{"formula": "NaTaO3(120) covered by Zr(0001)", "xc": "ML-r²SCAN+rVV10 with HSE06 band edges", "n-type SBH [eV]": -0.07}
{"formula": "Ba4ThSn3O12", "sg": "P4/mnc", "xc": "ML-DFT-HSE06", "predicted band gap [eV]": 4.16}
{"formula": "KZnP3O9", "sg": "P-6c2", "xc": "ML-DFT-HSE06", "high-frequency dielectric constant": 2.39}
{"formula": "RbCoC", "sg": "P21", "xc": "ML-DFT-r2SCAN", "bulk elastic modulus [GPa]": 40.9}
{"formula": "Y3Ni5", "sg": "Cmcm", "xc": "ML-DFT-r2SCAN", "bare plasma frequency ωpl [eV]": 2.56}
{"formula": "RhTl3", "sg": "I4/mmm", "xc": "ML-DFT-r2SCAN", "formation energy [eV per atom]": 0.01}
{"formula": "ordered Ba1.5Ca3.5Zn2Ga3", "sg": "Cmcm", "xc": "ML-r²SCAN, quasi-harmonic to first order", "mean linear thermal expansion coefficient at 300 K from r2SCAN [10⁻⁶/K]": 18.8}
{"formula": "RbCs2VO4", "sg": "I-42m", "xc": "ML-DFT-r2SCAN", "effective mass of holes [m_0]": 5.7}
{"formula": "GaSb(110) (F-43m) grown on Rb2S(110) (Fm-3m)", "xc": "ML-r²SCAN+rVV10 with HSE06 band edges", "barrier height for holes going from GaSb to Rb2S [eV]": 2.27}
{"formula": "Mg3In3Si8Pt2Au2", "sg": "C2", "xc": "ML-DFT-r2SCAN", "formation energy [eV per atom]": -0.26}
{"formula": "Cs2Rb3KF6", "sg": "C2/m", "case": "(10-1) surface plane", "xc": "ML-r²SCAN+rVV10", "ionization potential (IP) [eV]": 5.76}
{"formula": "Mg2TaN3", "sg": "Cmc21", "case": "Li atom occupying a Mg lattice site (Li_Mg)", "xc": "ML-r²SCAN with HSE06 band edges", "remark": "further charges may be stable", "acceptor ionization energy (0/−1) [eV]": 0.75}